According to ML-DFT-r2SCAN, MnZn9Sr2 in P4/mmm has an elastic anisotropy index Aᵁ of 1.2.
At the ML-DFT-r2SCAN level, Ti₆NiZn₂ in P-62m shows an elastic anisotropy index Aᵁ of 0.17.
At the ML-DFT-r2SCAN level, Ba₅RuRh₆ in Immm shows an elastic anisotropy index Aᵁ of 1.3.
According to ML-DFT-r2SCAN, CdGaAlSe₄ in I-4 has an elastic anisotropy index Aᵁ of 1.1.